Surrogate-model predictions

* PdGa(100) [P213]/Ti(0001) [P63/mmc] stack: ML-r²SCAN+rVV10 work of separation 3.65 J/m²
* P42/mnm TaO2(101) on Imm2 Cu2GeTe3(121): ML-r²SCAN+rVV10 work of separation 1.32 J/m²
* P63/mmc Ti(0001) on P213 CoSi(110): ML-r²SCAN+rVV10 work of separation 4.33 J/m²
* ZnSe2(110) [Pa-3]/SiC(110) [F-43m] stack: ML-r²SCAN+rVV10 work of separation 1.92 J/m²
* Fm-3m TaC(100) on C2/m Ni3Sn4(100): ML-r²SCAN+rVV10 work of separation 2.68 J/m²
* Pm-3m ZrIr3(100) on P63/mmc NbSe2(0001): ML-r²SCAN+rVV10 work of separation 2.48 J/m²
* Ni2B(211) [I4/mcm]/CuGaS2(110) [I-42d] stack: ML-r²SCAN+rVV10 (remark: this method failed a lab check: work of separation) work of separation 1.77 J/m²
* InGaN2(100) [Pmc21] [wurtzite (11-20)]/ZnGeP2(101) [I-42d] stack: ML-r²SCAN+rVV10 work of separation 1.58 J/m²
* P6/mmm TiB2(10-11) on P-3m1 CaI2(0001): ML-r²SCAN+rVV10 (remark: this method failed a lab check: work of separation) work of separation 0.33 J/m²
* LuIr2(110) [Fd-3m]/Nb5Si3(110) [I4/mcm] stack: ML-r²SCAN+rVV10 work of separation 5.33 J/m²
* Pt(111) [Fm-3m]/LuPd(110) [Pm-3m] stack: ML-r²SCAN+rVV10 work of separation 4.4 J/m²
* Im-3m K(110) on F-43m SiGe(110): ML-r²SCAN+rVV10 (remark: this method failed a lab check: work of separation) work of separation 1.1 J/m²